Estimates from a network trained on simulations for real and hypothetical materials.

UBe5Si3 [P4/mmm] was studied in ML-r²SCAN, where its absorption of a small sphere in water (700 to 1350 nm) equals 4.67 μm²/μm³. Within ML-r²SCAN, TiVAl [Imma] is found to have a cohesive energy with spin-orbit coupling of 4.55 eV/atom.